Surrogate-model predictions

Compound	Space group	Case	Theory	Result
2H-tungsten diselenide	-	iron–fluorine complex (Fe_W–F_i)	surrogate DFT-HSE06	pair binding energy (Fe_W⁰ + F_i⁻¹ + h⁺ ⇌ (Fe_W–F_i)⁰, > 0 is attractive) 0.1 eV
hexagonal lanthanum oxide	P-3m1	tungsten–oxygen complex (W_La–O_i)	ML-DFT-HSE06	pair binding energy (W_La⁺³ + O_i⁻² ⇌ (W_La–O_i)⁺¹, > 0 is attractive) 1.56 eV
rhombohedral LaAlO3	R-3c	B on La's site next to Lu on Al's site	ML-estimated DFT-HSE06	pair binding energy (Fermi level at the conduction band minimum, > 0 is attractive) 0.82 eV
m-hafnium oxide	-	molybdenum–zirconium complex (Mo_Hf–Zr_Hf)	surrogate DFT-HSE06	pair binding energy (Mo_Hf⁻¹ + Zr_Hf⁰ ⇌ (Mo_Hf–Zr_Hf)⁻¹, > 0 is attractive) -0.03 eV
rutile titanium dioxide	P4_2/mnm	carbon–hydrogen complex (C_O–H_i)	surrogate DFT-HSE06	pair binding energy (C_O⁺⁴ + H_i⁺¹ ⇌ (C_O–H_i)⁺⁵, > 0 is attractive) 0.35 eV
zincblende Si0.5Ge0.5	-	beryllium–carbon complex (Be_Si–C_i), compositionally ordered alloy	ML-DFT-HSE06	pair binding energy (Be_Si⁻² + C_i⁰ ⇌ (Be_Si–C_i)⁻², > 0 is attractive) 0.59 eV
zincblende zinc telluride	-	germanium–rhenium complex (Ge_Zn–Re_Zn)	ML-DFT-HSE06	pair binding energy (Ge_Zn⁰ + Re_Zn⁻¹ ⇌ (Ge_Zn–Re_Zn)⁻¹, > 0 is attractive) 0.16 eV
rutile tin dioxide	-	carbon–magnesium complex (C_O–Mg_Sn)	ML-predicted DFT-HSE06	pair binding energy (C_O⁺² + Mg_Sn⁻² ⇌ (C_O–Mg_Sn)⁰, > 0 is attractive) 2.46 eV
zincblende gallium phosphide	F-43m	chlorine–beryllium complex (Cl_P–Be_i)	ML-predicted DFT-HSE06	pair binding energy (Fermi level in the middle of the gap, > 0 is attractive) 0.45 eV
α-quartz SiO2	P3221	Zn on Si's site next to interstitial Na	ML-DFT-HSE06	pair binding energy (Zn_Si⁰ + Na_i⁺¹ ⇌ (Zn_Si–Na_i)⁺¹, > 0 is attractive) 0.67 eV
tetragonal strontium titanate	I4/mcm	arsenic–tellurium complex (As_Ti–Te_O)	ML-estimated DFT-HSE06	pair binding energy (Fermi level at the conduction band minimum, > 0 is attractive) 0.44 eV
zincblende aluminum arsenide	-	beryllium–zirconium complex (Be_Al–Zr_Al)	ML-predicted DFT-HSE06	pair binding energy (Be_Al⁻¹ + Zr_Al⁰ ⇌ (Be_Al–Zr_Al)⁻¹, > 0 is attractive) 0.14 eV
baddeleyite (zirconia)	-	oxygen–phosphorus complex (O_Zr–P_Zr)	ML-predicted DFT-HSE06	pair binding energy (O_Zr⁻⁴ + P_Zr⁻¹ ⇌ (O_Zr–P_Zr)⁻⁵, > 0 is attractive) 0.94 eV
alpha-alumina	-	copper–hydrogen complex (Cu_i–H_i)	ML-estimated DFT-HSE06	pair binding energy (Fermi level in the middle of the gap, > 0 is attractive) 0.04 eV
β-gallium oxide	C2/m	fluorine–lithium complex (F_i–Li_i)	ML-estimated DFT-HSE06	pair binding energy (neutral defects, > 0 is attractive) 3.7 eV
bixbyite indium oxide	-	boron–phosphorus complex (B_In–P_O)	estimated DFT-HSE06	pair binding energy (B_In⁰ + P_O⁺³ ⇌ (B_In–P_O)⁺³, > 0 is attractive) 2.38 eV